Approximate values from a learned model for known or invented materials (not simulated directly).

formula  theory  remark  E_form [eV atom⁻¹]
amorphous Si84N16 at 2.402 g/cm³  ML-r²SCAN+rVV10  a learned potential made the glass  -0.03
a-Si₁₁C₈₉ (2.062 g/cc)  ML-r²SCAN+rVV10  a learned potential made the glass  0.57
amorphous Ni55Zr45 oxide  ML-r²SCAN+rVV10  a learned potential made the glass  -2.82
amorphous Si80Mg15Al5 oxide  ML-r²SCAN+rVV10  a learned potential made the glass  -2.97
amorphous 54.2HfO₂·41.7ZrO₂·4.2Sc₂O₃  ML-r²SCAN+rVV10  a learned potential made the glass  -3.72
amorphous 87HfO₂·13WO₃  ML-r²SCAN+rVV10  a learned potential made the glass  -3.45
Fe₇₄Cr₁₅B₁₁ metallic glass  ML-r²SCAN  a learned potential made the glass  0.17
amorphous 44.7La₂O₃·37.4PbO·17.9Ta₂O₅  ML-r²SCAN+rVV10  a learned potential made the glass  -3.17
amorphous 42.9Ta₂O₅·57.1TeO₂  ML-r²SCAN+rVV10  a learned potential made the glass  -2.32
amorphous Si59H31O10 at 1.885 g/cm³  ML-r²SCAN+rVV10  a learned potential made the glass  -0.25
amorphous 56Ta₂O₅·21La₂O₃·12Al₂O₃·11Y₂O₃  ML-r²SCAN+rVV10  a learned potential made the glass  -3.32
a-Si₀.₆₅Mg₀.₃₅O₀.₄₃₆N₀.₈₀₉  ML-r²SCAN+rVV10  a learned potential made the glass  -1.75